Li3MgAg3Te4 (P222_1) by ML-r2SCAN+rVV10 -> shear modulus 14 GPa
V2CdGe2O10 (P-1) by ML-r2SCAN+U -> mean electron mass 6 m_e
elemental antimony (R-3m), isolated Ag impurity by ML-r2SCAN+rVV10 -> heat of solution from its element 0.9 eV
amorphous ZrO2–GeO2–Nb2O5 (56.2 mol% ZrO2, 35.7 mol% GeO2, 8.1 mol% Nb2O5) by ML-r2SCAN+rVV10 (remark: a learned potential made the glass) -> formation energy -2.9 eV/atom
AlAgTe3 (R-3) by ML-r2SCAN+rVV10, without spin-orbit coupling, over all directions -> mean electron mass 0.4 m_e
Te5S (C2) by ML-r2SCAN+rVV10 -> bulk modulus 24 GPa
LaTbHfN (Ama2) by ML-DFT-r2SCAN (remark: 4f levels left out) -> estimated band gap 0.0 eV
CeNi12B6 (Cmc2_1), neutral vacancy on the B sublattice (VB), at the B-rich extreme by ML-DFT-r2SCAN -> defect formation energy 1.5 eV
SrY2Se3 (P-3m1), neutral Se vacancy, Se-rich by ML-r2SCAN+rVV10 -> defect formation energy 4.8 eV
amorphous Nb2O5–ZrO2 (37.9 mol% Nb2O5, 62.1 mol% ZrO2) by ML-r2SCAN+rVV10 (remark: a learned potential made the glass) -> formation energy -3.2 eV/atom
Ge(100) covered by ScIr2 by ML-DFT-r2SCAN -> interface energy 0.3 J/m²
Ge11H11BrS3Si (P-1) by ML-r2SCAN+rVV10 -> mean electron mass 0.8 m_e